Neither calculated nor measured, every value below is a machine-learned model's estimate of what the named method would find. Some random noise has been added.

In this work, the segregation energy (energy change on moving the dopant from inside the semiconductor to its most stable interface site) for substitutional Sn on the Ge site at the plane of contact between ZrSi and Ge(001) (remark: an idealized interface) at the estimated r2SCAN level is about -0.3 eV.
With estimated HSE06, the neutral-state binding energy for a single Br atom replacing O with one vanadium atom in an interstitial position as its nearest neighbour in TiO2 (P42/mnm) is about -0.8 eV.
The estimated r2SCAN+rVV10 value of the work of separation (relaxed, with the impurity staying on whichever surface gives the lower energy) for Au(001)/rock salt-type VC(001) with an amount of O equivalent to 0.36 ML between film and substrate (remark: this method has passed no lab check, and failed one on pairs that react) is about 0.95 J/m2.
If you need the solute segregation energy (energy with the dopant at its preferred interface site less that with it in the semiconductor) for substitutional Mg on the Si site in the interfacial region of Ni2B (relaxed from COD 1511265)/Si(001) (remark: an idealized interface), estimated r2SCAN gives about -3.09 eV.
If estimated HSE06 is used for a defect pair in cubic BN with substitutional Li on the B site next to the Ta_i defect, the resulting binding energy (cost of moving the two defects far apart, all species neutral) is 9.5 eV.
What does estimated HSE06 give for the pair binding energy (energy of the isolated neutral defects minus that of the neutral pair) of an interstitial Nb atom with a substitutional Au atom as its nearest neighbour in diamond? about 5.2 eV.
According to estimated HSE06, the pair binding energy (energy of the isolated neutral defects minus that of the neutral pair) for the Cu_i defect paired with Bi substituting for O at nearest-neighbour distance in rutile GeO2 equals about 1.5 eV.
Estimated HSE06 predicts the interstitial-to-cluster binding energy for the Ag interstitial held at a cluster of one Se substituted next to a vacancy in Ge (Fd-3m) (remark: all defects neutral) to be about 3.54 eV.
Estimated HSE06 predicts the neutral-state binding energy for an extra Ag atom between lattice sites adjacent to substitutional Pt on the Si site in Si to be about 1.7 eV.
Property: segregation energy (best interface site versus semiconductor bulk, negative values favour pile-up); system: N at an interstitial site at the buried interface of TaMoN (relaxed from COD 1525430)-covered Si(001) (remark: an idealized interface); estimated r2SCAN value: -3.1 eV.
Q: What is the estimated HSE06 sequential binding energy (energy with which the preformed neutral cluster holds one further neutral interstitial) for the SbV complex in Ge (Fd-3m) with Ni at an interstitial site attached? A: 2.91 eV.
The estimated HSE06 functional places the binding energy (separated minus paired, all defects neutral) for Cu at an interstitial site adjacent to Sb substituting for O in HfSiO4 at 4.1 eV.
Note that the estimated r2SCAN+rVV10 relaxed separation energy per unit area for the Co(0001)/Al-ended 211 MAX-type V2AlC(0001) junction incorporating N at 4.0 atoms per nm² (remark: this method has passed no lab check, and failed one on pairs that react) is 3.6 J/m².
With estimated r2SCAN+rVV10, the relaxed interfacial work of separation for the Ni(001)/N-ended ε-TaN-type TaN(11-21) junction incorporating F at a coverage of 1/2 ML (remark: this method has passed no lab check, and failed one on pairs that react) is 1.0 J/m2.
For interstitial Ru where Pd meets SiGe(110) (remark: an idealized interface), the minimum segregation energy (interface minus semiconductor interior, at the most favourable site) at the estimated r2SCAN level of theory is -2.76 eV.
The entry for a pair of adjacent defects in θ-Al2O3 comprising one Sb atom in place of a host O atom and one Cl atom in place of a host O atom records the estimated HSE06 pair binding energy (energy of the isolated neutral defects minus that of the neutral pair) as 1.99 eV.
